- LiTaSi2O6 (No. 15): ML-r²SCAN+U+rVV10 predicted minimum direct energy gap 2.03 eV
- ordered LiInTe0.5S1.5 (No. 5): ML-HSE06 hybrid DFT predicted minimum direct energy gap 2.74 eV
- ordered AgMg0.5Cd0.5P (No. 115): ML-HSE06 hybrid DFT predicted minimum direct energy gap 0.70 eV
- Be3SeS2 (No. 9): ML-r²SCAN+rVV10 predicted minimum direct energy gap 3.70 eV
- Ba3La2Sb4 (P-42m): ML-HSE06 hybrid DFT predicted minimum direct energy gap 0.85 eV
- Rb2Ag2ZrO3S (No. 1): ML-HSE06 hybrid DFT predicted minimum direct energy gap 3.22 eV
- Li4PtRuO6 (C2): ML-r2SCAN meta-GGA predicted minimum direct energy gap 0.53 eV
- Sr3MgZr2Ag4F20 (P2/m): ML-r2SCAN meta-GGA predicted minimum direct energy gap 3.01 eV
- ordered K0.5Rb0.5CeHgO3 (No. 146): ML-HSE06 hybrid DFT predicted minimum direct energy gap 2.85 eV
- LaMg2GaO5 (No. 1): ML-r2SCAN meta-GGA predicted minimum direct energy gap 3.89 eV
- AgCu(CrO4)2 (R-3): ML-r2SCAN meta-GGA predicted minimum direct energy gap 0.56 eV
- barium hydride nitride (Ba2NH) (No. 166): ML-HSE06 hybrid DFT predicted minimum direct energy gap 2.02 eV
- LaMg3AlN4 (No. 14): ML-r2SCAN meta-GGA predicted minimum direct energy gap 2.53 eV
- ordered Ca3Sb1.5As0.5 (No. 14): ML-HSE06 hybrid DFT predicted minimum direct energy gap 1.60 eV
- Ac2Ti2O7 (No. 12): ML-GGA-PBEsol predicted minimum direct energy gap 4.00 eV
- NaScO2 (I-42d): ML-r2SCAN meta-GGA predicted minimum direct energy gap 4.59 eV